Approximate values: calculated results with some random noise added.

As for V(Pt)-mediated Au(Pt) diffusion in fcc platinum (No. 225), the Eb(sol–vac) (attraction positive) with approximate r2SCAN comes out at about 0.0 eV.
Modelling a pair made of a substitutional Al impurity at the Zr site and an O vacancy in m-zirconia with approximate HSE06, one finds that the transition level ε(0/+) measured from the VBM is about 4.32 eV.
Approximate HSE06 puts the E(solute at interface) − E(solute in bulk GaAs) for C in place of As at the interface of Al0.5Ga0.5As on GaAs(001) (1.56×10¹⁴ per cm²) at about -0.2 eV.
Checked the approximate HSE06 highest saddle-point energy for solute jumps for S migration by the vacancy mechanism in In2O3 (Ia-3, bixbyite, on O's site, paired with a vacancy of O, charge +2) and got 2.67 eV.
Within the approximate r2SCAN+rVV10 approximation, the unrelaxed W_sep for 1L ZrS3 supported on NiSi2(111) takes the value 0.5 J m-2.
System: the In0.5Al0.5P/In0.5Ga0.5P(001) heterostructure with an interfacial P atom replaced by N (0.78 x 10^14 cm^-2); functional: approximate r2SCAN; E(solute at interface) − E(solute in bulk In0.5Ga0.5P): -0.64 eV.
Evaluating the segregation energy relative to the bulk for Sb for Si in the film (site 22, with 7 Ti, 1 Ge and 1 Si as neighbours) at a contact of amorphous Ti0.50(Si,Ge)0.50 on Si0.5Ge0.5, wide sample 4 with approximate r2SCAN (Ansatz, on VASP's structure) gives about -0.74 eV.
The table lists the approximate r2SCAN transition level ε(0/+) measured from the VBM for a N vacancy in w-aluminum nitride as about 3.87 eV.
The table lists the approximate r2SCAN (VASP, relaxed, force limit: 0.01) segregation energy relative to the bulk for P for Si in plane 2 (site 2, with 3 Ge and 1 Si as neighbours) at a contact of amorphous Ti0.50(Si,Ge)0.50 on Si0.5Ge0.5, sample 11 as -0.77 eV.
We consider a pair made of a substitutional C impurity at the Si site and an O vacancy in α-quartz silica (No. 154) (remark: C_Si–v_O(0) may not be converged; C_Si–v_O(0) has rearranged away from the named sites), for which the approximate PBE0 transition level ε(-/0) measured from the VBM is about 6.8 eV.
Based on approximate HSE06, the metastable transition level ε(2-/-) measured from the VBM for a pair made of a substitutional La impurity at the Zr site and a substitutional N impurity at the O site in baddeleyite (zirconia) is estimated at 2.11 eV.
Going by approximate HSE06, the transition level ε(3-/2-) measured down from the CBM for a pair made of a substitutional Mg impurity at the Si site and a substitutional vanadium impurity at the Si site in 4H-silicon carbide (remark: at or just beyond a band edge in HSE06) should be about 0.03 eV.
